Machine-learning estimates, not calculations

At the ML-predicted r2SCAN+rVV10 level, the cubic TiRu(111)/cubic CaF2(111) interface (remark: this method failed a lab check: work of separation) shows a work of separation of 0.9 J/m². At the ML-predicted r2SCAN+rVV10 level, the cubic VTc(111)/cubic Pd(111) interface shows a work of separation of 4.8 J/m². According to ML-predicted r2SCAN+rVV10, the cubic Co2FeAl(111)/cubic YAg(110) interface has a work of separation of 3.5 J/m². According to ML-predicted r2SCAN+rVV10, P6/mmm HfB2(0001) on Im-3m Li(111) has a work of separation of 3.6 J/m². According to ML-predicted r2SCAN+rVV10, the orthorhombic ZrGe2(010)/tetragonal Ir3Si(110) interface has a work of separation of 5.5 J/m². At the ML-predicted r2SCAN+rVV10 level, the tetragonal YSi2(001)/cubic LaH2(110) interface shows a work of separation of 1.5 J/m². At the ML-predicted r2SCAN+rVV10 level, Sc(0001) on MoN-ended MoN(11−20) (δ-MoN structure) (remark: this method has passed no lab check, and failed one on pairs that react) shows a work of separation of 4.2 J/m². According to ML-predicted r2SCAN+rVV10, P-62m TaN(10-10) on R-3m LiPb(11-20) has a work of separation of 2.5 J/m². At the ML-predicted r2SCAN+rVV10 level, the tetragonal AlInP2(112) [zincblende (110)]/rhombohedral KSmS2(10-14) interface shows a work of separation of 0.6 J/m². According to ML-predicted r2SCAN+rVV10, P63/m Nb3Te4(10-10) on I4/mmm SrGa4(103) has a work of separation of 1.1 J/m². At the ML-predicted r2SCAN+rVV10 level, the hexagonal Nb4AlC3(0001)/trigonal Mg3Sb2(0001) interface (remark: this method failed a lab check: work of separation) shows a work of separation of 2.2 J/m². At the ML-predicted r2SCAN+rVV10 level, the orthorhombic V2C(010)/cubic YbHg(110) interface shows a work of separation of 2.8 J/m². At the ML-predicted r2SCAN+rVV10 level, the cubic Ir2P(111)/rhombohedral B6P(0001) interface (remark: this method failed a lab check: work of separation) shows a work of separation of 3.7 J/m². According to ML-predicted r2SCAN+rVV10, the cubic NdPt2(110)/cubic SiGe(110) interface (remark: this method failed a lab check: work of separation) has a work of separation of 3 J/m². According to ML-predicted r2SCAN+rVV10, the cubic MgSe(100)/cubic BeTe(100) interface has a work of separation of 0.9 J/m². At the ML-predicted r2SCAN+rVV10 level, the TiO2(112) (I4_1/amd)/tetragonal GeO2(100) interface shows a work of separation of 0.4 J/m². At the ML-predicted r2SCAN+rVV10 level, I41/amd WB(001) on I41/amd HfSiO4(110) (remark: this method failed a lab check: work of separation) shows a work of separation of 1 J/m². At the ML-predicted r2SCAN+rVV10 level, the cubic TiC(100)/tetragonal TiH2(101) interface shows a work of separation of 2.4 J/m². At the ML-predicted r2SCAN+rVV10 level, the cubic Cu(110)/cubic ZnS(110) interface (remark: this method failed a lab check: work of separation) shows a work of separation of 1.3 J/m². According to ML-predicted r2SCAN+rVV10, I4/mmm In(101) on R3m Ga3PO7(11-20) (remark: this method failed a lab check: work of separation) has a work of separation of 1.6 J/m². According to ML-predicted r2SCAN+rVV10, I41/amd Mo2N(001) on P6/mmm TaB2(10-12) has a work of separation of 4.7 J/m². At the ML-predicted r2SCAN+rVV10 level, the tetragonal NbP(001)/rhombohedral Ti8C5(01-12) interface shows a work of separation of 3.4 J/m². At the ML-predicted r2SCAN+rVV10 level, F-43m CdSe(110) on I4/mcm RbN3(001) shows a work of separation of 0.6 J/m². According to ML-predicted r2SCAN+rVV10, the interface between Ag(001) and Ta2Si(112) (remark: this method has passed no lab check, and failed one on pairs that react) has a work of separation of 2.6 J/m².